Estimates, from a fitted model

# ML-estimated fundamental band gap [eV]; ML-estimated Debye temperature Θ_D [kelvins]
rhombohedral SnAs2Se6 (No. 146) = 1.3 173
Cl10CsInLu2 = 5.2 159
Sn2.55Ge0.45N4 = 1.8 522
BiGa3(EuO3)4 = 2.5 404
Mg2Ge0.05Si0.95 = 0.8 573
RbBaAl5O9 = 5.9 472
erbium tantalum niobium oxide (ErTa0.8Nb0.2O4) = 4.7 414
rubidium europium fluoride (RbEuF3) = 3.0 253